ML estimates for materials that may not exist.

compound	symmetry	theory	result
PdSnTe	Pca21	ML-r2SCAN	66 component of the elastic stiffness tensor in Voigt notation 35.5 GPa
FeOs6Al3	P2_1/m	ML-r2SCAN	absolute value of the spin polarization at E_F 0.2 %
Ba9Sr4AlSi15Ni6	P3m1	ML-r2SCAN	electrical resistivity times electron MFP 41.9 ×10⁻¹⁶ Ω m²
Rb2SrNiF6	Fm-3m	ML-r2SCAN	V/N 17.0 A^3/atom
CdSe0.1875Te0.8125/Cd0.5Mg0.5Te on MgSe0.1875Te0.8125(110)	-	ML-HSE06 with spin–orbit coupling	predicted band gap E_g of Cd0.5Mg0.5Te 2.09 eV
lithium orthovanadate	I-42m	ML-r2SCAN	energy separation to the next conduction band 0.05 eV
Cs3AgF7	P4/mbm	ML-r2SCAN	total magnetic moment per atom 0.057 Bohr magnetons per atom
tetragonal YB4(001)/rhombohedral AgScO2(01-12)	-	ML-r2SCAN+rVV10	potential step due to the interface dipole 0.24 eV
La3NTe3	P2_1/c	ML-r2SCAN	Young modulus 50 GPa
Sc2B3	Cmcm	ML-r2SCAN	average speed of sound 7.00 km s⁻¹
lithium nickel vanadate	Pnma	ML-r2SCAN+U	Weiss temperature -3 K
fcc Cu(100)/cubic LuRh2(111)	-	ML-r2SCAN+rVV10	smallest cross-interface atomic separation 2.50 angstrom
potassium bismuth sulfide	R-3m	ML-r2SCAN+rVV10	44 component of the elastic stiffness tensor in Voigt notation 25.5 GPa
In3S	Cmcm	ML-r2SCAN+rVV10	total magnetic moment per atom 0.000 Bohr magnetons per atom
Cd2RuIr5	Pbam	ML-r2SCAN	solar absorptance of an opaque sample 26.4 %
Y2Ag2GeRh4	Cmmm	ML-r2SCAN	T_D 289 K